Calculated results with some random noise added

Within approximate HSE06, Ta interstitial migration in HfO₂ (hafnium oxide) (Pca2₁) (polar orthorhombic, charge state +5) is found to have an Em along [0 0 1] of 3.1 eV.
Ru migration by the interstitial mechanism in GeO2 (P42/mnm) (rutile, charge +2) was studied in approximate r2SCAN, where its Em along [1 0 0] equals 2.8 eV.